Calculated results with some random noise added

Task: estimate the approximate DFT-HSE06 result for the C–Mg complex (C_Ga–Mg_Ga) in wurtzite gallium nitride in P6_3mc.
Answer: binding energy (positive if they attract) (Fermi level at the valence band's top) 1.61 eV

Task: estimate the approximate DFT-HSE06 result for N on O's site next to interstitial Li in wurtzite ZnO in P63mc (remark: N_O–Li_i(+4) may not be converged).
Answer: transition level above valence band (+4/+1) -0.02 eV

Task: estimate the approximate DFT-HSE06 result for Ba on Hf's site next to interstitial Cu in monoclinic HfO2 in P21/c.
Answer: transition level above valence band (+1/0) 0.4 eV

Q: What does approximate DFT-HSE06 give for Ca on Al's site next to N on O's site in α-Al2O3 in R-3c (remark: Ca_Al–N_O(+4) can rearrange into a lower defect; Ca_Al–N_O(+4) may not be converged; the host may rearrange around Ca_Al–N_O(+2); the host may rearrange around Ca_Al–N_O(+4))?
A: The transition level above valence band (+4/+2) is 0.58 eV.

Task: estimate the approximate DFT-HSE06 result for C on O's site next to F on O's site in β-Ga2O3 in C2/m.
Answer: binding energy (positive if they attract) (Fermi level at mid-gap) -0.5 eV

Task: estimate the approximate DFT-HSE06 result for As on Si's site next to a vacancy of Si in diamond cubic Si in Fd-3m.
Answer: binding energy (positive if they attract) (As_Si(+1) + v_Si(0) → As_Si–v_Si(+1)) 0.7 eV

Task: estimate the approximate DFT-HSE06 result for the C–H complex (C_i–H_i) in cubic diamond (carbon).
Answer: binding energy (positive if they attract) (C_i(0) + H_i(+1) → C_i–H_i(+1)) 3.58 eV

Q: What does approximate DFT-HSE06 give for the C–vacancy complex (C_O–V_O) in HZO in Pc (an ordered alloy)?
A: The binding energy (positive if they attract) (C_O(+1) + v_O(+2) → C_O–v_O(+3)) is 0.86 eV.

Q: What does approximate DFT-r2SCAN give for Ta interstitial migration in bulk 2H-molybdenum disulphide (neutral, unpaired electrons: 5) (remark: In r2SCAN a form with the displaced host atom further from the guest, or the host further rearranged, lies up to 0.6 eV below the lowest compact form; If the spin changes on the way, to 1 unpaired electrons, the barrier in r2SCAN could be as low as 1.76 eV; If the spin changes on the way, to 3 unpaired electrons, the barrier in r2SCAN could be as low as 1.78 eV)?
A: The migration barrier (within the (0 0 1) plane) is 2.63 eV.

Task: estimate the approximate DFT-HSE06 result for a vacancy of Si next to interstitial H in Si2N2O in Cmc21 (remark: v_Si–H_i(-3) may not be converged; the host may rearrange around v_Si(-2); v_Si can rearrange into a lower defect).
Answer: binding energy (positive if they attract) (v_Si(-2) + H_i(-1) → v_Si–H_i(-3)) 4.68 eV

Q: What does approximate DFT-HSE06 give for La on Zr's site next to Si on Zr's site in monoclinic ZrO2 in P21/c (remark: the host may rearrange around La_Zr–Si_Zr(+1))?
A: The transition level below conduction band (+1/0) is 4.63 eV.

Task: estimate the approximate DFT-HSE06 result for Ca on Y's site next to F on O's site in cubic Y2O3 in Ia-3.
Answer: transition level above valence band (+1/0) 0.51 eV

Task: estimate the approximate DFT-HSE06 result for the Al–vacancy complex (Al_Ti–V_O) in rutile titanium dioxide in P4_2/mnm (remark: sensitive to the host's soft mode).
Answer: binding energy (positive if they attract) (Fermi level at the host's own trapped electron's level) -0.29 eV

Task: estimate the approximate DFT-r2SCAN result for V_La-mediated Ca_La diffusion in hexagonal lanthana (-4 charge state) (remark: The guest and the vacancy have formal charges of one sign, so they may repel, and be kept together only by the definition).
Answer: migration barrier (within the (0 0 1) plane) 1.62 eV

Q: What does approximate DFT-HSE06 give for the Al–Al complex (Al_Si–Al_Si) in 4H-silicon carbide in P6_3mc?
A: The binding energy (positive if they attract) (Al_Si(0) + Al_Si(0) → Al_Si–Al_Si(0)) is -0.1 eV.

Task: estimate the approximate DFT-r2SCAN result for Ag interstitial migration in hexagonal boron nitride (+1 charge state).
Answer: migration barrier (within the (0 0 1) plane) 0.07 eV

Q: What does approximate DFT-HSE06 give for the C–Ga complex (C_O–Ga_Si) in quartz (silica) in P3_221 (remark: C_O–Ga_Si(+1) has rearranged away from the named sites; C_O–Ga_Si can rearrange into a lower defect)?
A: The binding energy (positive if they attract) (C_O(+2) + Ga_Si(-1) → C_O–Ga_Si(+1)) is 4.7 eV.

Q: What does approximate DFT-HSE06 give for the N–Si complex (N_O–Si_Sc) in C-type scandia?
A: The binding energy (positive if they attract) (N_O(+3) + Si_Sc(+1) → N_O–Si_Sc(+4)) is 0.69 eV.

Task: estimate the approximate DFT-r2SCAN result for Co interstitial migration in zinc-blende cadmium telluride (+2 charge state, unpaired electrons: 3).
Answer: migration barrier (in all three dimensions) 0.7 eV

Q: What does approximate DFT-r2SCAN give for F migration by the interstitial mechanism in Ag in Fm-3m (fcc)?
A: The migration barrier (in all three dimensions) is 0.06 eV.

Q: What does approximate DFT-r2SCAN give for V_B-mediated Mg_B diffusion in zinc-blende boron arsenide (-4 charge state) (remark: The guest and the vacancy have formal charges of one sign, so they may repel, and be kept together only by the definition; The r2SCAN search in 216 sites also met a path whose top is at only about 3.3 eV; The program warned of excitonic_instability at the lowest form or on the highest hop, so an electronic state may not be the lowest; At the highest saddle the closed shell isn't the lowest electronic state; In r2SCAN a state with 2 unpaired electrons is lower at the lowest form or the saddle, and no path was calculated in it)?
A: The migration barrier (in all three dimensions) is 3.37 eV.

Task: estimate the approximate DFT-HSE06 result for the As–vacancy complex (As_Ge–V_O) in rutile germania.
Answer: binding energy (positive if they attract) (Fermi level at mid-gap) 0.13 eV

Task: estimate the approximate DFT-r2SCAN result for Br interstitial migration in bulk 2H-tungsten diselenide (-1 charge state) (remark: r2SCAN's barrier changed by -0.36 eV from the smaller supercell to the larger, so it may not be converged in the cell's size).
Answer: migration barrier (within the (0 0 1) plane) 1.63 eV

Q: What does approximate DFT-HSE06 give for the Sc–vacancy complex (Sc_Mg–V_Mg) in periclase (magnesium oxide)?
A: The binding energy (positive if they attract) (Sc_Mg(+1) + v_Mg(-2) → Sc_Mg–v_Mg(-1)) is 0.94 eV.